Rough figures, taken from calculations and perturbed at random

- wurtzite GaN, Li on Ga's site: approximate HSE06 energy of the +1/0 transition below the conduction band bottom 3.08 eV
- monoclinic ZrO2 (P21/c), Nb occupying one Zr site and the F interstitial side by side: approximate HSE06 (remark: Nb_Zr–F_i can rearrange into a lower defect) E_C − ε(0/-1) 0.94 eV
- hexagonal La2O3 (P-3m1), V_O-V_O pair: approximate HSE06 energy of the -3/-4 transition below the conduction band bottom 0.25 eV
- α-Al2O3, complex of substitutional fluorine on the oxygen sublattice and an aluminum vacancy: approximate HSE06 transition level below conduction band (0/-1) 5.98 eV
- HfO2 (Pca21), C replacing an O atom: approximate HSE06 +1/-1 level below the conduction band minimum 2.97 eV
- 4H-SiC (P63mc), complex of B on the C site and substitutional Si on the C sublattice: approximate HSE06 ε(0/-1) measured down from the conduction band edge 2.17 eV